Neural-network predictions for real and hypothetical materials:

BaTiN2 (P-31m); ML-DFT (r2SCAN); mean electron effective mass: 0.52 electron masses
Mo3YO6 (Ia-3); ML-r2SCAN+U; mean electron effective mass: 1.94 electron masses